Machine-learning estimates, not calculations

formula & symmetry & case & theory & result \\
\hline
rutile GeO2 & - & one Zn atom in place of a host Ge atom paired with one Mn atom in place of a host Ge atom at nearest-neighbour distance & estimated HSE06 & binding energy of the -3 complex -0.71 eV \\
zinc-blende GaAs & - & Mg_Ga substitution paired with a Re atom occupying a Ga site & ML-HSE06 & fixed-charge binding energy (q = 0) 0.35 eV \\
zinc-blende GaSb & - & Sc at a site normally held by Ga and Ga on the Sb sublattice on neighbouring sites & ML-HSE06 & pair binding energy (Ga_Sb(-1) + Sc_Ga(0) → Ga_Sb–Sc_Ga(-1)) 0.25 eV \\
crystalline InGaZnO4, with Ga and Zn ordered in rows & - & 1NN complex of one Hf atom in place of a host In atom with one La atom in place of a host Zn atom & ML-predicted HSE06 & binding energy with the Fermi level at the conduction band's bottom -0.08 eV \\
cuprite (Cu2O) & - & Sr on the Cu sublattice in the first coordination shell of the Ga_O substitutional defect & ML-HSE06 & energy lowering upon pairing, Ga_O(-1) + Sr_Cu(+1) → Ga_O–Sr_Cu(0) 1.08 eV \\
diamond cubic Si & Fd-3m & extra, interstitial hydrogen atom beside selenium replacing a silicon atom & ML-estimated HSE06 & Fermi-level-dependent binding energy at the conduction band's bottom 1.18 eV \\
zinc-blende SiGe & - & substitutional Bi on the Ge site and an interstitial H atom on neighbouring sites, an ordered alloy & surrogate HSE06 & fixed-charge binding energy for Bi_Ge(+1) + H_i(-1) → Bi_Ge–H_i(0) 0.71 eV \\
θ-Al2O3 & - & Te_O-H_i pair & ML-HSE06 & binding energy (positive if they attract) (Fermi level at the conduction band's bottom) 0.33 eV \\
rhombohedral LaAlO3 & R-3c & As on O's site next to interstitial H & ML-HSE06 & binding energy for As_O(+5) + H_i(+1) → As_O–H_i(+6) -0.41 eV \\
monoclinic HfO2 & - & La occupying one Hf site adjacent to Ba occupying one Hf site & ML-HSE06 & Fermi-level-dependent binding energy at the conduction band's bottom -0.08 eV \\
rock-salt MgO & - & Cu on Mg's site next to Zr on Mg's site & ML-predicted HSE06 & charge-conserving binding energy for Cu_Mg(0) + Zr_Mg(+2) → Cu_Mg–Zr_Mg(+2) 0.23 eV \\
4H-SiC & - & interstitial Fe atom directly beside C occupying one Si site & estimated HSE06 & association energy for C_Si(0) + Fe_i(+1) → C_Si–Fe_i(+1) 1.18 eV \\
rutile TiO2 & - & substitutional gallium on the oxygen sublattice paired with antimony on the titanium site & ML-predicted HSE06 & binding energy (Fermi level at the host's own trapped hole's level) -0.15 eV \\
alpha-quartz SiO2 & P3221 & Lu on Si's site next to interstitial Cu & ML-HSE06 & charge-neutral pair binding energy 6.17 eV \\
c-In2O3 & - & nearest-neighbor pair of a Ni_i interstitial and a Cr interstitial & surrogate HSE06 & binding energy of the pair in charge state +5 -1.7 eV \\
monoclinic ZrO2 & - & 1NN complex of the Al_Zr substitutional defect with an extra Cu atom between lattice sites & ML-predicted HSE06 & binding energy (positive if they attract) (between neutral defects) 4.8 eV \\
zinc-blende GaP & - & Ti_Ga-H_i pair & estimated HSE06 & binding energy of the pair in charge state +1 0.4 eV \\
wurtzite ZnO & - & Re on Zn's site next to interstitial Cr & ML-HSE06 & reaction energy gain for Re_Zn(+1) + Cr_i(+1) → Re_Zn–Cr_i(+2) 0.21 eV \\
sinoite (Si2N2O) & - & Sc at a site normally held by Si directly beside a vacant N site & ML-HSE06 & binding energy associated with Sc_Si(-1) + v_N(+1) → Sc_Si–v_N(0) 2.21 eV \\
wurtzite AlN & - & Be on Al's site next to Lu on Al's site & ML-estimated HSE06 & binding energy with pair and constituents neutral 0.27 eV \\
gallium nitride GaN & - & substitutional Mg impurity at the Ga site neighboring vanadium in an interstitial position & estimated HSE06 & binding energy (positive if they attract) (between neutral defects) 3.69 eV \\
beta-Si3N4 & P63/m & Sc atom occupying a Si site paired with Sn on the Si site & ML-predicted HSE06 & charge-conserving binding energy for Sc_Si(0) + Sn_Si(0) → Sc_Si–Sn_Si(0) 0.05 eV \\
HfZrO4 & Pc & substitutional B on the Zr site as a nearest neighbour of the H interstitial, an ordered alloy & ML-HSE06 & binding energy of the neutral pair 5.39 eV \\
germanium & - & K_i-N_i pair & surrogate HSE06 & binding energy of the pair in charge state 0 0.95 eV \\